ML-r2SCAN+rVV10 predicts that Cu(100)/1L-WS2 has a work of adhesion W_adh for rigid separation of 0.9 J m⁻².
ML-r2SCAN+rVV10 gives Nb2CS2/1L-PtTe2 a work of adhesion W_adh for rigid separation of 0.4 J m⁻².
ML-r2SCAN+rVV10 predicts that Sn(101)/1L-GaS has a work of adhesion W_adh for rigid separation of 0.3 J m⁻².
ML-r2SCAN+rVV10 gives monolayer GeS on NiAl(110) a work of adhesion W_adh for rigid separation of 1.3 J m⁻².
ML-r2SCAN+rVV10 predicts that monolayer SnS on As(0001) has a work of adhesion W_adh for rigid separation of 0.3 J m⁻².
ML-r2SCAN+rVV10 gives monolayer PdSe2 on Au(100) a work of adhesion W_adh for rigid separation of 1.0 J m⁻².
ML-r2SCAN+rVV10 predicts that Cd(0001)/1L-ZrNCl has a work of adhesion W_adh for rigid separation of 0.4 J m⁻².
ML-r2SCAN+rVV10 predicts that monolayer SnS2 on Re(10-10) has a work of adhesion W_adh for rigid separation of 7.6 J m⁻².